Rough figures, taken from calculations and perturbed at random

Si, hydrogen interstitial neighboring a substitutional phosphorus dopant; approximate HSE; binding energy for P_Si¹⁺ + Hᵢ¹⁻ -> (P_Si-Hᵢ)⁰ (> 0 is attractive): 1.03 eV
beta-Si₃N₄, substitutional phosphorus impurity at the silicon site neighboring a substitutional phosphorus impurity at the silicon site; approximate HSE; binding energy for P_Si¹⁺ + P_Si¹⁺ -> (P_Si-P_Si)²⁺ (> 0 is attractive): -0.39 eV
2H-WS₂ [P6₃/mmc, #194], hydrogen interstitial neighboring a substitutional molybdenum impurity at the tungsten site; approximate HSE; binding energy for Mo_W⁰ + Hᵢ¹⁺ -> (Mo_W-Hᵢ)¹⁺ (> 0 is attractive): -0.28 eV
monoclinic Ga₂O₃, substitutional calcium impurity at the gallium site neighboring a substitutional beryllium impurity at the gallium site; approximate HSE; binding energy for Be_Ga⁰ + Ca_Ga⁰ -> (Be_Ga-Ca_Ga)⁰ (> 0 is attractive): 0.61 eV
ZnO, oxygen monovacancy neighboring a substitutional chlorine impurity at the oxygen site; approximate HSE; binding energy for Fermi energy at the valence band edge (> 0 is attractive): -1.07 eV
ZnGaInO₄ [P2/m, #10], gallium monovacancy neighboring a substitutional aluminum impurity at the zinc site, long-range-ordered alloy; approximate HSE (remark: the host may rearrange around Al_Zn–v_Ga(+1); Al_Zn–v_Ga can rearrange into a lower defect; the host may rearrange around v_Ga(0); v_Ga can rearrange into a lower defect); binding energy for Al_Zn¹⁺ + V_Ga⁰ -> (Al_Zn-V_Ga)¹⁺ (> 0 is attractive): 1.22 eV
ZrHfO₄ [Pc, #7], substitutional tungsten impurity at the hafnium site neighboring a substitutional carbon impurity at the oxygen site, long-range-ordered alloy; approximate HSE (remark: the host may rearrange around C_O–W_Hf(+8); C_O–W_Hf(+8) may not be converged; the host may rearrange around C_O(+6); C_O(+6) may not be converged); binding energy for C_O⁶⁺ + W_Hf²⁺ -> (C_O-W_Hf)⁸⁺ (> 0 is attractive): -1.18 eV
hexagonal BN, boron-on-nitrogen antisite neighboring a substitutional aluminum impurity at the boron site; approximate HSE (remark: Al_B–B_N(+3) may not be converged; B_N(+1) may not be converged); binding energy for Al_B⁰ + B_N¹⁺ + 2 h⁺ -> (Al_B-B_N)³⁺ (> 0 is attractive): 3.32 eV
CuAu-I ordered GaInAs₂, substitutional tin impurity at the indium site neighboring a substitutional silicon impurity at the indium site, long-range-ordered alloy; approximate HSE; binding energy for neutral defects (> 0 is attractive): -0.54 eV
GaN, substitutional zinc impurity at the gallium site neighboring a substitutional silicon impurity at the gallium site; approximate HSE; binding energy for neutral defects (> 0 is attractive): 3.34 eV
InP, substitutional tin impurity at the indium site neighboring a substitutional tin impurity at the indium site; approximate HSE; binding energy for Fermi energy at the valence band edge (> 0 is attractive): -0.32 eV
4H-SiC, hydrogen interstitial neighboring a substitutional oxygen impurity at the carbon site; approximate HSE; binding energy for neutral defects (> 0 is attractive): 2.45 eV
quartz (SiO₂) [P3₂21, #154], lithium interstitial neighboring a substitutional nitrogen impurity at the oxygen site; approximate HSE; binding energy for neutral defects (> 0 is attractive): 5.52 eV
AlN, substitutional silicon impurity at the aluminum site neighboring a substitutional silicon impurity at the aluminum site; approximate HSE; binding energy for neutral defects (> 0 is attractive): 0.65 eV
diamond (C), substitutional silicon dopant neighboring a substitutional arsenic dopant; approximate HSE; binding energy for Fermi energy at the conduction band edge (> 0 is attractive): -0.49 eV
wurtzite BeO [P6₃mc, #186], oxygen monovacancy neighboring a substitutional lithium impurity at the beryllium site; approximate HSE (remark: Li_Be–v_O(-3) is lower with its parts further apart); binding energy for Li_Be¹⁻ + V_O²⁻ -> (Li_Be-V_O)³⁻ (> 0 is attractive): -0.98 eV